{"compound": "Cu2MgSiS4", "space_group": "Pmn21", "system": "Li on Mg's site", "method": "ML-DD-RSH-CAM", "remark": "further charges may be stable", "transition level ε(0/-1) measured from the VBM [eV]": 0.56}
{"compound": "GeS₂", "space_group": "I4̄2d", "system": "germanium-site aluminum", "method": "ML-HSE", "remark": "further charges may be stable", "transition level ε(0/-1) measured from the VBM [eV]": 0.63}
{"compound": "ScTaO4", "space_group": "Pnc2", "system": "W on Ta's site", "method": "ML-DD-RSH-CAM", "remark": "further charges may be stable", "transition level ε(0/-1) measured from the VBM [eV]": 4.90}
{"compound": "Rb₂SeO₃", "space_group": "P2₁/c", "system": "oxygen-site nitrogen", "method": "ML-HSE", "remark": "further charges may be stable", "transition level ε(0/-1) measured from the VBM [eV]": 2.73}
{"compound": "BaYAgSe₃", "space_group": "Cmcm", "system": "selenium-site nitrogen", "method": "ML-r2SCAN+rVV10 with HSE06 band edges", "remark": "further charges may be stable", "transition level ε(0/-1) measured from the VBM [eV]": 0.13}
{"compound": "InTaO₄", "space_group": "I4₁md", "system": "oxygen-site nitrogen", "method": "ML-HSE", "remark": "further charges may be stable", "transition level ε(0/-1) measured from the VBM [eV]": 1.69}
{"compound": "Cu2Al2Te3Se", "space_group": "C2", "system": "Sb on Te's site", "method": "ML-HSE", "remark": "further charges may be stable", "transition level ε(0/-1) measured from the VBM [eV]": 0.46}
{"compound": "AgGe₂₃O₄₇", "space_group": "Pm", "system": "silver on the oxygen site", "method": "ML-r2SCAN with HSE06 band edges", "remark": "further charges may be stable", "transition level ε(0/-1) measured from the VBM [eV]": 2.28}